# Surrogate-model predictions for materials that may not exist (not first-principles results)

ML-r2SCAN run on LaScPd₆ in P4/mmm finished: ratio of bulk modulus to shear modulus = 2.61
ML-r2SCAN run on VNi₁₂In₃ in P4/mmm finished: ratio of bulk modulus to shear modulus = 2.27
ML-r2SCAN run on AcLaNi₂S₂O₂ in P-1 finished: ratio of bulk modulus to shear modulus = 2.24
ML-r2SCAN run on Ca₄PdCu₃ in Pmm2 finished: ratio of bulk modulus to shear modulus = 1.94